At ambient conditions the ML-estimated lattice parameter a of Fe1.1Sb0.9O4 (space group P42/mnm) is 4.81 Angstrom.